Surrogate-model predictions for possibly hypothetical materials (not calculations)

Calculations on Ti2AlN(0001)/MgCN2(01-12) with ML-r2SCAN+rVV10 with HSE06 band edges (remark: this method failed a lab check) yield an electron barrier height of 1.54 eV.
With ML-hybrid DFT (HSE06), we obtain for lithium incorporated on the strontium sublattice in Sr12Ni7As3F29 (C2) (remark: further charges may be stable) a charge-state transition level (+1/0) referenced to the VBM of 0.13 eV.
With ML-r2SCAN with HSE06's shift, we obtain for amorphous Sn24Si20Te28Se28 (at.%) (remark: a learned potential made the glass; this method failed a lab check) a predicted Tauc gap energy ET of 1.08 eV.
With ML-DFT (r2SCAN), we obtain for Cu2MgGeTe4 (Pmn21) a predicted bandgap of 0.40 eV.